C8TaZr7 (Fm-3m) | ML-r²SCAN | mean linear thermal expansion at 300 K: 5.8 ppm/K
Ag2HfSiO5 (Fmmm) | ML-HSE06 | electronic permittivity: 3.87
Cr5Ir6Al (Immm) | ML-r²SCAN | bulk modulus: 238 GPa
In6Mg3NbNi9Sn2 (P-3m1), (01-12) face | an ML model of the study of adsorption in HSE06 (starting from r2SCAN+rVV10's structures) | adsorption energy of O by HSE06: -1.13 eV
TiTe3 (P21/m), neutral Ti vacancy, Ti-rich | ML-r2SCAN+rVV10 | defect formation energy: 3.74 eV
Ca2IrSn4Tl (Amm2) | ML-r²SCAN | shear modulus: 22.4 GPa
Ca2LaO6Sb (Cm), temperature: 300 K | ML-r²SCAN | isotopically pure lattice thermal conductivity: 2.48 W/(m K)
BaMgF4 (Cmc21), Li on Mg's site | ML-r2SCAN with HSE06 band edges (remark: further charges may be stable) | transition level above valence band (0/-1): 2.55 eV